Machine-learning estimates, not calculations

monoclinic ZrO2 (space group P21/c), Be on Zr's site next to Si on O's site; surrogate hybrid DFT (HSE06) (remark: shallow levels aren't counted); transition level (6+/4+) above E$_v$ 0.77 eV
3C-SiC (space group F$\bar{4}$3m), nearest-neighbor $\mathrm{Cl_{C}}$–$\mathrm{W_{Si}}$ pair; ML-hybrid DFT (HSE06) (remark: shallow levels aren't counted); double donor level (2+/+) above E$_v$ 1.73 eV
zincblende GaAs, nearest-neighbor $\mathrm{Nb_{Ga}}$–$\mathrm{Te_{As}}$ pair; surrogate hybrid DFT (HSE06) (remark: shallow levels aren't counted); double donor level (2+/+) above E$_v$ 0.2 eV
wurtzite GaN (space group P63mc), Ca on Ga's site next to interstitial Cu; ML-predicted hybrid DFT (HSE06) (remark: shallow levels aren't counted); donor level (+/0) above E$_v$ 1.18 eV
orthorhombic HfO$_2$ (space group Pca2$_1$), nearest-neighbor $\mathrm{Na_{Hf}}$–$\mathrm{Y_{Hf}}$ pair; ML-estimated hybrid DFT (HSE06) (remark: shallow levels aren't counted); acceptor level (0/-) above E$_v$ 0.97 eV
alpha-quartz GeO$_2$ (space group P3$_1$21), nearest-neighbor $\mathrm{Cu_{Ge}}$–$\mathrm{Cu_{i}}$ pair; estimated hybrid DFT (HSE06) (remark: shallow levels aren't counted); donor level (+/0) above E$_v$ 1.58 eV
wurtzite AlN, nearest-neighbor $\mathrm{La_{Al}}$–$\mathrm{Li_{Al}}$ pair; ML-estimated hybrid DFT (HSE06) (remark: shallow levels aren't counted); acceptor level (0/-) above E$_v$ 1.41 eV
beta-Ga$_2$O$_3$, nearest-neighbor $\mathrm{Mo_{Ga}}$–$\mathrm{S_{O}}$ pair; estimated hybrid DFT (HSE06) (remark: shallow levels aren't counted); transition level (6+/5+) above E$_v$ 0.48 eV
rhombohedral LaAlO$_3$, nearest-neighbor $\mathrm{Zn_{La}}$–$\mathrm{Be_{i}}$ pair; surrogate hybrid DFT (HSE06) (remark: shallow levels aren't counted); transition level (+/-) above E$_v$ 4.51 eV
beta-Si3N4 (space group P63/m), Sn on Si's site next to a vacancy of Si; ML-hybrid DFT (HSE06) (remark: shallow levels aren't counted); triple acceptor level (2-/3-) above E$_v$ 3.24 eV
zincblende InP, nearest-neighbor $\mathrm{Ga_{P}}$–$\mathrm{Mg_{In}}$ pair; ML-hybrid DFT (HSE06) (remark: shallow levels aren't counted); donor level (+/0) above E$_v$ 0.43 eV
monoclinic InGaZnO$_4$ (space group P2/m), nearest-neighbor $\mathrm{Sr_{Ga}}$–$\mathrm{V_{O}}$ pair, an ordered alloy; ML-estimated hybrid DFT (HSE06) (remark: shallow levels aren't counted); transition level (+/-) above E$_v$ 2.92 eV
2H-MoS2 (space group P63/mmc), N on S's site next to Y on Mo's site; surrogate hybrid DFT (HSE06) (remark: shallow levels aren't counted); triple acceptor level (2-/3-) above E$_v$ 1.31 eV
zincblende GaP, nearest-neighbor $\mathrm{S_{P}}$–$\mathrm{Li_{i}}$ pair; surrogate hybrid DFT (HSE06) (remark: shallow levels aren't counted); transition level (2+/0) above E$_v$ 2.05 eV
α-Al$_2$O$_3$, nearest-neighbor $\mathrm{Ba_{Al}}$–$\mathrm{Hf_{Al}}$ pair; ML-hybrid DFT (HSE06) (remark: shallow levels aren't counted); donor level (+/0) above E$_v$ 1.2 eV
BN (space group F-43m), Ag on B's site next to Se on N's site; ML-predicted hybrid DFT (HSE06) (remark: shallow levels aren't counted); acceptor level (0/-) above E$_v$ 2.13 eV